Properties predicted by machine learning for possibly hypothetical materials (not first-principles results)

Calculations on Ba2AlPdO4 [P-4m2] with ML-r2SCAN+rVV10 yield a bulk modulus of 104 GPa.
Calculations on Zr3PtRh8W4 [C2/m] with ML-r2SCAN meta-GGA yield a bulk modulus of 256 GPa.
Calculations on tetragonal As3 K5 N2 Sr2 [I4/mmm] with ML-r2SCAN meta-GGA yield a bulk modulus of 25.1 GPa.
Calculations on trigonal Mg1 Pt3 Rh2 [P-3m1] with ML-r2SCAN meta-GGA yield a bulk modulus of 221 GPa.
Calculations on Y3Sc3Ga4B4Sb2 [P-6m2] with ML-r2SCAN meta-GGA yield a bulk modulus of 94 GPa.
Calculations on Ti2IrC [P63/mmc] with ML-r2SCAN meta-GGA yield a bulk modulus of 230 GPa.
Calculations on tetragonal Be4 O21 Sr5 Y8 [I4/m] with ML-r2SCAN+rVV10 yield a bulk modulus of 142 GPa.
With ML-r2SCAN meta-GGA, we obtain for tetragonal Fe1 Ge1 Ir4 Mg2 [P4/mmm] a bulk modulus of 215 GPa.
With ML-r2SCAN meta-GGA, we obtain for cubic Ag5 Al6 Sc8 Ta12 Te3 W6 [Fm-3m] a bulk modulus of 142 GPa.
Calculations on monoclinic Co1 F2 H3 O8 P2 Rb2 [P21] with ML-r2SCAN+U yield a bulk modulus of 34.2 GPa.
With ML-r2SCAN+rVV10, we obtain for trigonal Ba1 Cl6 Rb1 Y1 [P-31c] a bulk modulus of 17.3 GPa.
With ML-r2SCAN meta-GGA, we obtain for tetragonal Au1 Si2 Sr1 Zn1 [I-4m2] a bulk modulus of 85 GPa.